## Al₉Ir₁₃La₈Mn₃Ni₂ (No. 65)
ML-r²SCAN results
absorption of a small sphere in water (400 to 700 nm): 13.9 μm²/μm³